Formula & Theory & Remark & Density (d) [g/cm³] \\
\hline
amorphous Si77Y13Ge10 oxide & ML-r²SCAN+rVV10 & a learned potential made the glass & 2.77 \\